According to ML-r2SCAN meta-GGA, the (010) face of BaSrY₂S₅ (Pnnm) (from the bulk band edges) has an ionisation energy of 4.83 eV.
At the ML-r2SCAN and r2SCAN+rVV10 level, Si₂Te₁₃Se₃S₁₂ (C2/c) shows an electronic part of the relative permittivity (εel) of 9.4.
At the ML-DFT (PBEsol) level, V₅Co₄Si₁₀ (P4/mbm) shows an intrinsic resistivity at 300 K of 101 μΩ·cm.
At the ML-HSE06 with spin–orbit coupling level, ZnS₀.₉₃₇₅Te₀.₀₆₂₅/ZnS on Si₀.₂₅Ge₀.₇₅(001) (remark: this method failed a lab check) shows a band offset VBM(ZnS₀.₉₃₇₅Te₀.₀₆₂₅) − VBM(ZnS) of 0.30 eV.
At the ML-r2SCAN with HSE06 band edges level, the HfH₂/c-BN (110) interface (remark: this method failed a lab check) shows an n-type barrier height of 3.29 eV.
According to ML-HSE06 hybrid DFT, the (013) surface of Ca2RaS3 (Pnma) (from the bulk band edges) has an ionisation energy of 4.93 eV.
According to ML-r2SCAN+rVV10 with HSE06 band edges, 2H-AgAlO₂ (10-10) with a PuBr3-type DyCl₃ (001) overlayer (remark: 4f levels left out) has a band offset VBM(DyCl₃) − VBM(AgAlO₂) of -1.68 eV.
At the ML-r2SCAN meta-GGA level, C₁₂H₃₄Cl₆O₁₄Tb₂ (P-1) shows a hole eff. mass of 11.3 m0.
According to ML-r2SCAN+rVV10, non-crystalline Ag₃₃Ge₃₅Te₃₂ (at.%) (remark: a learned potential made the glass) has a modulus of elasticity of 41.3 GPa.
According to ML-HSE06 with spin–orbit coupling, In₀.₇₅Ga₀.₂₅As/In₀.₀₆₂₅Ga₀.₉₃₇₅Sb on GaAs₀.₁₈₇₅Sb₀.₈₁₂₅(001) (remark: this method failed a lab check) has a band offset CBM(In₀.₀₆₂₅Ga₀.₉₃₇₅Sb) − CBM(In₀.₇₅Ga₀.₂₅As) of 0.87 eV.
At the ML-HSE06 with spin–orbit coupling level, In₀.₈₇₅Ga₀.₁₂₅As/In₀.₁₈₇₅Ga₀.₈₁₂₅Sb on GaSb(001) (remark: this method failed a lab check) shows a band offset CBM(In₀.₁₈₇₅Ga₀.₈₁₂₅Sb) − CBM(In₀.₈₇₅Ga₀.₁₂₅As) of 0.80 eV.
According to ML-r2SCAN meta-GGA, WIn on top of Al₂O₃, with 2 O/nm² at the interface (remark: a learned potential made the glass; this method failed a lab check) has a WF_eff of 4.44 eV.
At the ML-r2SCAN meta-GGA level, Er₇TiGe₈PdRh₇ (I4mm) shows a shear modulus of 61 GPa.
According to ML-HSE06 hybrid DFT, Cr_Si in Cu₂MgSiS₄ (I-42m) (remark: further charges may be stable) has a (+/0) defect level above the top of the valence band of 0.05 eV.
At the ML-r2SCAN meta-GGA level, the (001) face of TeCO₅ (P-1) shows an ionisation energy of 8.33 eV.
At the ML-r2SCAN meta-GGA level, Sc₃Ni₂Cu (P4/mmm) shows a shear modulus of 45.9 GPa.
At the ML-r2SCAN+rVV10 with HSE06 band edges level, V_Be in K₃BaBe₄H₂₈Os₄ (P2₁2₁2) (in the growth that favours it most) (remark: further charges may be stable) shows a formation energy with the Fermi level at midgap of 1.68 eV.
At the ML-r2SCAN with HSE06 band edges level, interstitial H in Cu2HfTe2Se (C2/m) (in the growth that favours it most) (remark: further charges may be stable) shows a formation energy with the Fermi level at midgap of 1.66 eV.
According to ML-r2SCAN meta-GGA, the (101) face of Mg₂Zr₃Si₂PtAu₃ (P1) has an electron work function of 3.93 eV.
At the ML-r2SCAN meta-GGA level, the VIr₃/AlSb (110) interface shows a specific interface energy γi of 0.63 J m-2.
According to ML-r2SCAN meta-GGA, the (11-20) face of Zr₆Ta₃Ga₄Fe₂Pt₃ (P6₃mc) has an electron work function of 3.93 eV.
At the ML-r2SCAN with HSE06's shift level, non-crystalline Si₀.₈Zr₀.₂ON₀.₆₇ (remark: a learned potential made the glass; this method failed a lab check) shows an estimated Tauc-plot optical bandgap of 3.90 eV.
According to ML-r2SCAN meta-GGA, the (001) surface of CaSiS3 (Pnma) has an ionisation energy of 6.47 eV.
At the ML-r2SCAN+rVV10 level, SrCaTe (Im-3m) shows an average linear thermal expansion coefficient at 300 K of 19.1 ppm/°C.
At the ML-r2SCAN meta-GGA level, the (10-10) face of Ti₂Fe₂P (P6₃mc) shows an electron work function of 3.96 eV.
At the ML-r2SCAN meta-GGA level, ScZnSi (Pm-3m) shows an estimated E_gap of 0.00 eV.
According to ML-r2SCAN+U, MnScTiO5 (P4mm) has a ΔHf of -3.02 eV per atom.
According to ML-r2SCAN+rVV10, the (121) face of kesterite-type Ag₂ZnGeSe₄ has a surface energy γ of 0.55 J m-2.
At the ML-HSE06 hybrid DFT level, Mn₂Cu₃Ge(PSe₄)₆ (P1) shows an estimated E_gap of 0.00 eV.
According to ML-r2SCAN meta-GGA, NiSe₂ (nickel diselenide) (Pnnm) (at 300 K) has a lattice thermal conductivity κ_pure of isotopically pure material of 11.1 W/(m·K).
According to ML-r2SCAN+rVV10, P63/mmc Ti3SiC2(0001) on Pm-3m Ba3SnO(100) (remark: this method failed a lab check) has a W_sep of 2.16 J m-2.
According to ML-r2SCAN meta-GGA, the (010) face of Fe₅Ge (Cmmm) has a r²SCAN ΔE_ads(H) of -0.70 eV.